Approximate values from a learned model for possibly hypothetical materials (not simulated directly):

When Pd (001) on a berlinite-type GaPO4 (01−12) substrate is calculated with ML-r2SCAN+rVV10 with HSE06 band edges, the electron barrier is 2.80 eV.

We ran an ML model of a dielectric-dependent hybrid + SOC on NaSbO3/BaTiO3 on SrSnO3(001) (remark: this method failed a lab check) and found that its hole barrier from the first layer into the second is -0.77 eV.

We ran ML-r2SCAN on Y2Ni3CuP4 (space group P-4m2) and found that its bulk modulus is 146 GPa.

When the (103) surface plane of ScHfCN (space group P4/mmm) is calculated with ML-r2SCAN, the surface energy is 1.76 J/m².